Approximate values: calculated results with some random noise added.

For Sb_As at the In₀.₅Al₀.₅As/In₀.₅Ga₀.₅As(001) interface (1.44×10¹⁴ per cm²), approximate DFT-HSE06 gives the segregation energy from bulk In₀.₅Al₀.₅As as -0.04 eV.
Next is C_N at the AlN/GaN(0001) interface (2.85×10¹⁴ per cm²), where approximate DFT-HSE06 puts the segregation energy from bulk AlN at -0.9 eV.
Result for Se_N at the Al₀.₂₅Ga₀.₇₅N/GaN(0001) interface (2.85×10¹⁴ per cm²), approximate DFT-HSE06 level, segregation energy from bulk Al₀.₂₅Ga₀.₇₅N: -0.07 eV.
Turning to P_As at the Al₀.₂₅Ga₀.₇₅As/GaAs(001) interface (0.78×10¹⁴ per cm²), the approximate DFT-r2SCAN segregation energy from bulk GaAs amounts to 0.05 eV.
Our approximate DFT-r2SCAN estimate of the segregation energy from bulk Si₀.₇₅Ge₀.₂₅ for Br as an interstitial at the interface of Si on Si0.75Ge0.25(001) (1.66×10¹⁴ per cm²) (remark: the alloy is an ordered stand-in) is about 0.03 eV.
The approximate DFT-HSE06 prediction for the segregation energy from bulk GaN of Sb_N at the Al₀.₂₅Ga₀.₇₅N/GaN(0001) interface (2.85×10¹⁴ per cm²) is -0.1 eV.
In approximate DFT-r2SCAN, the ΔE_seg (bulk Ge → interface) associated with the Ge/Si(111) heterojunction with Se on an interfacial Ge or Si site (1.95×10¹⁴ per cm²) is -0.16 eV.
The short answer is that the approximate DFT-r2SCAN segregation energy from bulk In₀.₅Ga₀.₅As for N_As at the In₀.₅Al₀.₅As/In₀.₅Ga₀.₅As(001) interface (1.44×10¹⁴ per cm²) is about -0.7 eV.
Result for Sn in place of Ge or Si at the interface of Si0.75Ge0.25 on Si(110) (1.19×10¹⁴ per cm²) (remark: the alloy is an ordered stand-in), approximate DFT-HSE06 level, ΔE_seg (bulk Si → interface): 0.0 eV.
For the segregation energy from bulk AlAs for P_As at the AlAs/GaAs(001) interface (1.56×10¹⁴ per cm²), the approximate DFT-r2SCAN value is about 0.0 eV.
The segregation energy from bulk Si₀.₅Ge₀.₅ obtained with approximate DFT-r2SCAN for bismuth substituted for germanium or silicon at the interface of Si₀.₅Ge₀.₅ grown on Si(001) (0.84×10¹⁴ per cm²) (remark: the alloy is an ordered stand-in) is -0.06 eV.
Result for Al- or Ga-site Sc at the Al₀.₂₅Ga₀.₇₅N-on-GaN(0001) interface (2.85×10¹⁴ per cm²), approximate DFT-r2SCAN level, segregation energy from bulk GaN: about -0.09 eV.
For the segregation energy from bulk Si₀.₇₅Ge₀.₂₅ for sulfur occupying germanium or silicon sites at the interface of silicon grown on (001)-oriented Si₀.₇₅Ge₀.₂₅ (0.83×10¹⁴ per cm²) (remark: the alloy is an ordered stand-in), the approximate DFT-r2SCAN value is -0.06 eV.
Our approximate DFT-r2SCAN estimate of the segregation energy from bulk Si₀.₇₅Ge₀.₂₅ for aluminum occupying germanium or silicon sites at the interface of silicon grown on (001)-oriented Si₀.₇₅Ge₀.₂₅ (1.66×10¹⁴ per cm²) (remark: the alloy is an ordered stand-in) is 0.0 eV.
What does approximate DFT-r2SCAN give for the ΔE_seg (bulk Si → interface) of Al in place of Ge or Si at the interface of Ge on Si(110) (1.59×10¹⁴ per cm²)? -0.6 eV.
Result for Al- or In-site Sc at the In₀.₅Al₀.₅As-on-InP(001) interface (0.72×10¹⁴ per cm²), approximate DFT-r2SCAN level, segregation energy from bulk In₀.₅Al₀.₅As: about -0.14 eV.
The segregation energy from bulk Al₀.₅Ga₀.₅As that approximate DFT-HSE06 assigns to F as an interstitial at the interface of Al0.5Ga0.5As on GaAs(001) (1.56×10¹⁴ per cm²) is about 0.02 eV.
For reference, the approximate DFT-r2SCAN ΔE_seg (bulk Ge → interface) for Zn_Ge or Zn_Si at the Si₀.₅Ge₀.₅/Ge(001) heterointerface (1.55×10¹⁴ per cm²) (remark: the alloy is an ordered stand-in) is 0.1 eV.
